Ni(111)/Ti-ended Ti2GaC(0001) (211 MAX type) stack
functional: ML-r2SCAN+rVV10
remark: this method failed a lab check
wetting angle: 2 °

trigonal SrZnSeO5 (P-3)
functional: ML-r2SCAN+SOC
spin-splitting coefficient α for conduction electrons: 0.0000 eV Å

monoclinic C2H10Cl2N2 (P21/c)
functional: ML-r2SCAN+rVV10 shifted to the HSE06 gap
coefficient of direct absorption for 589 nm light: 0.0 per μm

hexagonal Ba3RuN3 (P63/m)
functional: ML-r²SCAN
bulk/shear modulus ratio: 1.82

NaPbPaS4 (Imma)
functional: ML-r2SCAN+rVV10
energy offset of the second conduction band from the first: 0.01 eV

tetragonal Cr13Ga2Te5 (I4/m)
functional: ML-r²SCAN
maximum magnetic moment on an individual atom: 3.47 μ_B

Y2CrW2O4 (C2221)
functional: ML-r²SCAN
electronic density of states at the Fermi level N(EF): 0.137 per eV per atom

tetragonal La2SrSi3 (P4/mmm)
functional: ML-r²SCAN
elastic constant C13: 34 GPa